Surrogate-model predictions

surrogate HSE06 gives the As_Se-Ti_W complex in bulk 2H-WSe2 a binding energy (positive if they attract) (As_Se(0) + Ti_W(0) → As_Se–Ti_W(0)) of 0.2 eV.